Within ML-r²SCAN+U, CaMn2SnO6 (#146) is found to have a pressure derivative of the band gap of -30 meV/GPa.
BiNbO4 (#63) was studied in ML-DFT (r2SCAN), where its pressure derivative of the band gap equals -32 meV/GPa.
Ra2SeO5 (#2) was studied in ML-DFT (r2SCAN), where its pressure derivative of the band gap equals 43 meV/GPa.